Approximate values from a learned model for possibly hypothetical materials

When BL Ta2Te3 is calculated with ML-r2SCAN+rVV10 (remark: this method failed a lab check), the energy per unit area required to separate the layers is 0.352 J m-2.
We ran ML-r2SCAN+rVV10 on BL AgInP2Se6 (remark: this method failed a lab check) and found that its energy per unit area required to separate the layers is 0.266 J m-2.